Compound, Symmetry, Case, Functional, ΔEf [eV]
Nb3MnPt4, #47, "neutral manganese vacancy (VMn), Mn-rich", ML-r2SCAN, 2.00
ScZrCuZn, #143, "neutral scandium vacancy (VSc), Sc-rich", ML-r2SCAN, 2.14
Dy3ScS6, #148, "neutral sulfur vacancy (VS), S-rich", ML-r2SCAN+rVV10, 4.94
Ag2MgGeSe4, I-4, "neutral Se vacancy, Se-rich", ML-r2SCAN+rVV10, 2.13
C7H8CuIN2O2, #2, "neutral carbon vacancy (VC), C-rich", ML-r2SCAN, 0.42
Ti3Ge2O10, #35, "neutral oxygen vacancy (VO), O-rich", ML-r2SCAN, 4.25
Sc2Te2S, #166, "neutral sulfur vacancy (VS), S-rich", ML-r2SCAN+rVV10, 4.85
Se8S, #5, "neutral sulfur vacancy (VS), S-rich", ML-r2SCAN+rVV10, 1.04